| compound | space group | system | functional | remark | result |
|---|---|---|---|---|---|
| Zn₃Nb/a-HfSiO₄ interface, with 4.5 interfacial O atoms per nm² | - | - | ML-r2SCAN | a learned potential made the glass; this method failed a lab check | effective work function of the metal on the dielectric 4.74 eV |
| Zr3Pd12Zn | P4/mmm | Pd migration by the interstitial mechanism, path: the easiest | ML-r2SCAN on a learned potential's paths | - | barrier height for migration 0.33 eV |
| Au₃Rb₂FrP₂ | R3̄m | - | ML-r2SCAN+rVV10 | - | effective mass of electrons 0.30 mₑ |
| CaCoPt4AuSn | P4/mmm | - | ML-r2SCAN | - | formation energy -0.43 eV per atom |
| Zr₄Li₃F₁₉ | P1̄ | - | ML-HSE06 | - | electronic contribution to the dielectric constant 2.27 |
| Rh₂Mo₂N₃ | P6̄m2 | (101̄5) face | ML-r2SCAN | - | specific surface energy 2.34 J m⁻² |
| 2L-MoZnTeO₆ | - | - | ML-r2SCAN+rVV10 | this method failed a lab check | energy per unit area required to separate the layers 0.539 J m⁻² |
| TaMg₂N₃ | C2/m | Sb substitutional on Ta (SbTa), Δμ at the growth limit of lowest defect ΔH_f | ML-r2SCAN with HSE06 band edges | further charges may be stable | formation energy for E_F in the middle of the band gap 1.20 eV |